Crystal & Space group & Functional & Constringence \\
\hline
CaTi2PbO6 & Amm2 & ML-r²SCAN shifted to the HSE06 gap & 23.7 \\
CaLaNiGaO5 & Cm & ML-r²SCAN shifted to the HSE06 gap & 34.8 \\
K4CaCd2GaF13 & Amm2 & ML-r²SCAN shifted to the HSE06 gap & 85 \\
Yb(H2PO2)3 & C2/m & ML-r²SCAN+rVV10 shifted to the HSE06 gap & 83 \\
Cs2SnI5F & I4mm & ML-r²SCAN+rVV10 shifted to the HSE06 gap & 10.6 \\
B3NO6 & C2 & ML-r²SCAN shifted to the HSE06 gap & 32.0 \\
Li2CrP3O10 & P21/c & ML-r²SCAN+U shifted to the HSE06 gap & 58.7 \\
RbPaH2Cl8 & P-1 & ML-r²SCAN+rVV10 shifted to the HSE06 gap & 27.6 \\
Te16H15NO3 & Cmcm & ML-r²SCAN+rVV10 shifted to the HSE06 gap & 6.26 \\
TiSnWO7 & P21 & ML-r²SCAN+rVV10 shifted to the HSE06 gap & 20.9 \\
Li3P3HN9F2 & Ccce & ML-r²SCAN shifted to the HSE06 gap & 54.4 \\
CaSiF6 & R3m & ML-r²SCAN shifted to the HSE06 gap & 123 \\